Machine-learning estimates, not calculations

| compound | space group | system | method | result |
|---|---|---|---|---|
| alpha-GaN | - | chlorine-beryllium pair (Cl_{N}–Be_{Ga}) | ML-predicted HSE06 | binding energy (positive if they attract) (Be_Ga(-1) + Cl_N(+2) → Be_Ga–Cl_N(+1)) 1.99 eV |
| CuAu-I ordered InGaAs2 | P-4m2 | zinc-aluminum pair (Zn_{In}–Al_{In}), ordered alloy structure | surrogate HSE06 | binding energy (positive if they attract) (Fermi level at the conduction band's bottom) -0.04 eV |
| zinc blende SiGe | F-43m | vanadium interstitial neighboring substitutional phosphorus on the germanium site, ordered alloy structure | ML-estimated HSE06 | binding energy (positive if they attract) (between neutral defects) 0.54 eV |
| diamond-cubic Ge | Fd-3m | copper-bismuth pair (Cu_{i}–Bi_{Ge}) | ML-HSE06 | binding energy (positive if they attract) (between neutral defects) -0.04 eV |
| beta-Si3N4 | - | zirconium-carbon pair (Zr_{Si}–C_{N}) | ML-predicted HSE06 | binding energy (positive if they attract) (C_N(+1) + Zr_Si(0) → C_N–Zr_Si(+1)) -0.3 eV |
| InGaZnO4 | P2/m | titanium-niobium pair (Ti_{Zn}–Nb_{Ga}), ordered alloy structure | ML-estimated HSE06 | binding energy (positive if they attract) (Fermi level at the valence band's top) -1.01 eV |
| α-Al2O3 | R-3c | lithium-carbon pair (Li_{Al}–C_{Al}) | ML-predicted HSE06 | binding energy (positive if they attract) (C_Al(+1) + Li_Al(0) → C_Al–Li_Al(+1)) 1.66 eV |
| β-Ga2O3 | - | potassium-beryllium pair (K_{i}–Be_{i}) | ML-predicted HSE06 | binding energy (positive if they attract) (Fermi level at the host's own trapped hole's level) -0.55 eV |
| C | Fd-3m | zinc-beryllium pair (Zn_{C}–Be_{C}) | surrogate HSE06 | binding energy (positive if they attract) (Fermi level at the conduction band's bottom) -3.19 eV |
| zincite (ZnO) | - | tantalum-sulfur pair (Ta_{Zn}–S_{O}) | ML-HSE06 | binding energy (positive if they attract) (Fermi level at the conduction band's bottom) -0.01 eV |
| 2H-WSe2 | P6_3/mmc | fluorine-chlorine pair (F_{Se}–Cl_{Se}) | ML-predicted HSE06 | binding energy (positive if they attract) (Cl_Se(+1) + F_Se(+1) → Cl_Se–F_Se(+2)) 0.02 eV |
| hexagonal BN | - | chromium-vacancy pair (Cr_{i}–V_{B}) | ML-HSE06 | binding energy (positive if they attract) (Fermi level at the valence band's top) 4.12 eV |